| formula | symmetry | theory | bulk modulus K [GPa] |
|---|---|---|---|
| cubic MgTiSn | F-43m | ML-r2SCAN | 65 |
| triclinic Sr2Pd3Se4S4 | P1 | ML-r2SCAN+U | 41.6 |